We used a machine-learned model to estimate what the named method would give for every value below; these are not calculations or measurements. Some random noise has been added.

In the case of a Br_O-Mo_Sn pair in α-SnO, the binding energy E_b for neutral pair from neutral constituents (isolated defects minus complex) from ML-estimated HSE06 is 0.7 eV.
Based on ML-estimated r2SCAN+rVV10, the relaxed work of separation (impurity left on the energetically preferred surface) for the TiN(001)/ζ-Fe2N-type V2C(110) junction incorporating Cl at a coverage of 1/4 ML (remark: this method has passed no lab check, and failed one on pairs that react) is estimated at about 0.7 J/m².
For a N–Mg defect pair (N_{i}–Mg_{Ge}) in zincblende SiGe (F-43m, ordered alloy phase), we find the ML-estimated HSE06 association energy (neutral defects, isolated defects minus complex) to be about 2.24 eV.
If you need the binding energy (energy cost of separating the pair) for neutral pair from neutral constituents for a vacancy of O next to vanadium on Mg's site in MgO (Fm-3m), ML-estimated HSE06 gives about 2.03 eV.
At the ML-estimated r²SCAN level, the interface segregation energy (lowest-energy interface site minus semiconductor bulk site) for substitutional Be on the Si site placed at the La2Ni3-on-Si(110) interface (remark: an idealized interface) is -1.6 eV.
The ML-estimated r²SCAN number for the interfacial segregation energy (energy at the preferred interface site, taking the semiconductor interior as zero) of the B interstitial at the SiGe(001) face beneath a layer of Sr (remark: an idealized interface) is about -3.2 eV.
Next is interstitial Ni at the interface between Ru2Si and Ge(110) (remark: an idealized interface), where ML-estimated r²SCAN puts the interface segregation energy at -2.2 eV.
If you need the pairing energy (neutral pair from neutral constituents, isolated defects minus complex) for an In substitutional paired with interstitial S (In_Si–S_i) in Si, ML-estimated HSE06 gives about 0.54 eV.
Modelling an overlayer of Sn(100) on C49-type HfSi2(111) with 14.0 atoms/nm² of N at the buried interface (remark: not checked against measurements) with ML-estimated r²SCAN, one finds that the relaxed work of adhesion is about 0.3 J/m².
We report the ML-estimated r²SCAN interfacial work of separation (both surfaces relaxed, impurity retained by the one that binds it more strongly) for a layer of TiN(001) on a substrate of ζ-Fe2N-type V2C(110) with 1/3 ML of N sandwiched between them (remark: not checked against measurements) as about 1.17 J/m².
The value we adopt for the ML-estimated HSE06 binding energy (positive if they attract) (between neutral defects) of a pair made of an interstitial zirconium atom and tungsten at the titanium position in rutile (TiO2) is about 0.7 eV.
The relaxed separation work for the Ta(110)/anti-rutile-type Ti2N(111) interface with 7.8 Si atoms per square nanometre (remark: not checked against measurements), according to ML-estimated r²SCAN, is 2.3 J/m².
What does ML-estimated r2SCAN+rVV10 give for the interfacial work of separation (both surfaces relaxed, impurity retained by the one that binds it more strongly) of Ir(111) deposited over a sheet density of 1.0e15 Si atoms per cm² on rutile-type RuO2(101) (remark: this method has passed no lab check, and failed one on pairs that react)? about 3.6 J/m².
